| Compound | Space group | System | Theory | Remark | Result |
|---|---|---|---|---|---|
| ZnGeO3 | R-3 | Sb on Ge's site, in the growth that favours it most | ML-r2SCAN with HSE06 band edges | further charges may be stable | defect formation energy at mid-gap -0.55 eV |
| rhombohedral Ca1 S8 Zr4 | R-3m | - | ML-HSE06 hybrid DFT | - | estimated band gap E_g 0.00 eV |